All results below come from a machine-learned surrogate that estimates what the named method would give; none is a calculation or measurement. Some random noise has been added.

The value we adopt for the estimated r2SCAN relaxed film-substrate work of separation of K(110) on molybdenum disilicide-type WSi2(001) with Zr at a coverage of 0.67 ML between them (remark: not checked against measurements) is 0.5 J/m².
For a system consisting of Ir(111) on MoB2(01-12) (rhombohedral MoB2 structure) with 1/2 ML of S where the two meet (remark: this method has passed no lab check, and failed one on pairs that react), the estimated r2SCAN+rVV10 separation energy per unit area (after relaxation, impurity kept on the side that minimizes the energy) is 1.2 J/m².
According to estimated HSE06, the binding energy for Cd at a site normally held by Si as a nearest neighbour of Cd on the Ge sublattice in SiGe (remark: all defects neutral) equals 1.0 eV.
For the segregation energy of an interface between GdSi2 and Si(001) containing interstitial Pt (remark: an idealized interface), estimated r2SCAN yields -3.2 eV.
